Estimated by a model fitted to DFT

formula  space group  system  theory  remark  result
sapphire (aluminum oxide)  -  cadmium on the aluminum site neighboring magnesium on the aluminum site  surrogate HSE06  shallow levels aren't counted  transition level above valence band (+1/0) 0.38 eV
silicon  -  substitutional aluminum dopant neighboring a chlorine interstitial  ML-HSE06  -  binding energy (positive if they attract) (between neutral defects) 2.07 eV
aluminum nitride  -  yttrium on the aluminum site neighboring a lithium interstitial  surrogate HSE06  -  binding energy (positive if they attract) (Fermi level at the conduction band's bottom) 0.78 eV
ordered Hf0.5Zr0.5O2  Pc  carbon on the oxygen site neighboring an iron interstitial, an ordered alloy  surrogate HSE06  shallow levels aren't counted  transition level below conduction band (+2/+1) 2.75 eV
β-gallium(III) oxide  C2/m  aluminum on the gallium site neighboring nitrogen on the oxygen site  surrogate HSE06  -  binding energy (positive if they attract) (Al_Ga(0) + N_O(+4) → Al_Ga–N_O(+4)) -0.55 eV
hafnium orthosilicate  I4_1/amd  carbon on the silicon site neighboring germanium on the silicon site  estimated HSE06  -  binding energy (positive if they attract) (C_Si(0) + Ge_Si(0) → C_Si–Ge_Si(0)) 0.17 eV
IGZO  P2/m  niobium on the gallium site neighboring tungsten on the indium site, an ordered alloy  ML-estimated HSE06  -  binding energy (positive if they attract) (Nb_Ga(+2) + W_In(+1) → Nb_Ga–W_In(+3)) -0.39 eV
sinoite (disilicon dinitride oxide)  -  fluorine on the oxygen site neighboring a manganese interstitial  ML-predicted HSE06  shallow levels aren't counted  transition level above valence band (-1/-2) 6.23 eV